Hf (0001) on TiC (001) | ML-r²SCAN+rVV10 | spacing: 1.7 Å
Ir (001) on SrF2 (110) | ML-r²SCAN+rVV10 | spacing: 2.3 Å